Na3NpF8 (space group No. 139) | ML-r2SCAN shifted to the HSE06 gap | optical absorption edge at 1 μm⁻¹ (direct transitions only): 3.80 eV